Surrogate-model predictions

When a La-on-C substitution paired with a vanadium-on-Si substitution in 4H-silicon carbide (#186) is calculated with ML-predicted DFT-HSE06, the E_bind for Fermi level in the middle of the gap (energy cost of separating the pair) is 1.74 eV.
We ran ML-predicted DFT-HSE06 on Ca on Ga's site next to Re on Ga's site in beta-Ga2O3 (C2/m) and found that its E_bind for Ca_Ga^{-} + Re_Ga^{+} ⇌ (Ca_Ga-Re_Ga)^{0} (energy cost of separating the pair) is 0.52 eV.
When interstitial Be next to interstitial Li in wurtzite GaN (P63mc) is calculated with ML-estimated DFT-HSE06, the E_bind for Fermi level in the middle of the gap (energy cost of separating the pair) is -0.76 eV.
When a Nb-on-Hf substitution paired with interstitial Ni in monoclinic hafnium dioxide (#14) is calculated with ML-estimated DFT-HSE06, the E_bind for neutral defects (energy cost of separating the pair) is 0.41 eV.
We ran ML-DFT-HSE06 on a P-on-Te substitution paired with a Se-on-Te substitution in CdTe (cadmium telluride) and found that its E_bind for Fermi level in the middle of the gap (energy cost of separating the pair) is 0.07 eV.
We ran ML-predicted DFT-HSE06 on interstitial Ni paired with interstitial O in cubic diamond (carbon) and found that its E_bind for neutral defects (energy cost of separating the pair) is 1.63 eV.
We ran ML-predicted DFT-HSE06 on a Be-on-Ti substitution paired with an O monovacancy in anatase titania (#141) and found that its E_bind for Be_Ti^{0} + V_O^{2+} ⇌ (Be_Ti-V_O)^{2+} (energy cost of separating the pair) is 0.81 eV.
We ran ML-predicted DFT-HSE06 on interstitial K paired with interstitial vanadium in bixbyite indium sesquioxide and found that its E_bind for neutral defects (energy cost of separating the pair) is -0.18 eV.
When N on O's site next to Zn on Zr's site in HfZrO4 (Pc) (an ordered alloy) is calculated with estimated DFT-HSE06, the E_bind for N_O^{3+} + Zn_Zr^{-} ⇌ (N_O-Zn_Zr)^{2+} (energy cost of separating the pair) is 3.07 eV.
We ran ML-DFT-HSE06 on a Ba-on-Zr substitution paired with a C-on-O substitution in m-zirconium oxide and found that its E_bind for Ba_Zr^{2-} + C_O^{4+} ⇌ (Ba_Zr-C_O)^{2+} (energy cost of separating the pair) is 3.06 eV.
When a C-on-S substitution paired with interstitial Mn in 2H-tungsten disulphide is calculated with ML-estimated DFT-HSE06, the E_bind for C_S^{-} + Mn_i^{+} ⇌ (C_S-Mn_i)^{0} (energy cost of separating the pair) is 2.2 eV.
We ran ML-DFT-HSE06 on a Nb-on-Mo substitution paired with interstitial N in 2H-molybdenum(IV) sulfide (#194) and found that its E_bind for Fermi level at the valence band maximum (energy cost of separating the pair) is 0.75 eV.
We ran estimated DFT-HSE06 on an Ag-on-In substitution paired with a Si-on-In substitution in InP (indium(III) phosphide) and found that its E_bind for neutral defects (energy cost of separating the pair) is 1.56 eV.
We ran ML-DFT-HSE06 on an As-on-N substitution paired with a Na-on-B substitution in h-boron nitride and found that its E_bind for As_N^{0} + Na_B^{-} ⇌ (As_N-Na_B)^{-} (energy cost of separating the pair) is 2.56 eV.
When a Cd-on-Zn substitution paired with a Si-on-Zn substitution in zinc-blende ZnS is calculated with ML-DFT-HSE06, the E_bind for Fermi level in the middle of the gap (energy cost of separating the pair) is 0.19 eV.
We ran ML-estimated DFT-HSE06 on interstitial Cl paired with interstitial H in GaP (gallium(III) phosphide) and found that its E_bind for Cl_i^{-} + H_i^{+} ⇌ (Cl_i-H_i)^{0} (energy cost of separating the pair) is 1.33 eV.
We ran ML-estimated DFT-HSE06 on interstitial Cr next to interstitial Si in diamond cubic Si (Fd-3m) and found that its E_bind for Fermi level in the middle of the gap (energy cost of separating the pair) is 1.54 eV.
When a Si substitutional paired with a Ti substitutional in Ge (germanium) is calculated with estimated DFT-HSE06, the E_bind for Fermi level at the conduction band minimum (energy cost of separating the pair) is -0.01 eV.
We ran ML-DFT-HSE06 on a Mg-on-Be substitution paired with a Ta-on-Be substitution in wurtzite beryllia and found that its E_bind for Mg_Be^{0} + Ta_Be^{2+} ⇌ (Mg_Be-Ta_Be)^{2+} (energy cost of separating the pair) is 0.11 eV.
We ran ML-predicted DFT-HSE06 on a S-on-N substitution paired with interstitial Fe in AlN (aluminum nitride) and found that its E_bind for S_N^{+} + Fe_i^{0} ⇌ (S_N-Fe_i)^{+} (energy cost of separating the pair) is 0.16 eV.
We ran ML-DFT-HSE06 on Y on Al's site next to interstitial Cr in α-Al2O3 (R-3c) and found that its E_bind for Y_Al^{0} + Cr_i^{-} + e⁻ ⇌ (Y_Al-Cr_i)^{2-} (energy cost of separating the pair) is 0.7 eV.
When a F-on-O substitution paired with a W-on-Ga substitution in InGaZnO4 (IGZO) (#10) (ordered alloy) is calculated with surrogate DFT-HSE06, the E_bind for F_O^{+} + W_Ga^{2+} ⇌ (F_O-W_Ga)^{3+} (energy cost of separating the pair) is -0.73 eV.
When Al on Ga's site next to a vacancy of Ga in zinc-blende GaAs (F-43m) is calculated with ML-estimated DFT-HSE06, the E_bind for Al_Ga^{0} + V_Ga^{2-} ⇌ (Al_Ga-V_Ga)^{2-} (energy cost of separating the pair) is 0.07 eV.
We ran ML-predicted DFT-HSE06 on a Zn-on-Y substitution paired with interstitial K in cubic yttrium(III) oxide and found that its E_bind for Zn_Y^{+} + K_i^{+} ⇌ (Zn_Y-K_i)^{2+} (energy cost of separating the pair) is 0.44 eV.